Within ML-r²SCAN+rVV10, In₂TeS₂ in Cc is found to have an elastic constant (C13) of 15 GPa. La₂Au₁₆Zn in R3m was studied in ML-r²SCAN, where its resistivity times mean free path equals 20.1 ×10⁻¹⁶ Ω m².